Output of a DFT surrogate for known or invented materials.

Ag2 Nd1 S3 Tl1 (space group Pnma, #62) by ML-r²SCAN + spin-orbit coupling => valence-band spin splitting Δv 0.00 meV
Ra3Zr2O7 (space group I4/mmm) by ML-r²SCAN shifted to the HSE06 gap => photon energy hν at the 1 per micron onset of direct absorption 5.03 eV
ScPdGaAg (space group Pmmm) by ML-r²SCAN => spectral width of the hyperbolic regime 0.000 eV
Hf(10-10)/TiO2(110) [P4_2/mnm], coincidence cell 2 by ML-r²SCAN+rVV10 => interfacial dipole -1.07 eV
Be1 Hg1 Te2 (space group P-4m2, #115) by ML-r²SCAN+rVV10 and r²SCAN => maximum shear piezoelectric response d_shear 6.1 pC/N
La2 Ni1 Se5 Sr1 (space group I4/mcm, #140) by ML-r²SCAN shifted to the HSE06 gap => no(589 nm) 3.19
Co7 Fe2 In7 Ni8 Zr7 (space group R3m, #160) by ML-r²SCAN => Poisson's ratio ν 0.296
calcium selenide (CaSe) (space group Fm-3m, #225) by an ML model of an independent-particle absorption spectrum (r²SCAN, shifted to HSE06's gap) => RI at 589 nm 2.34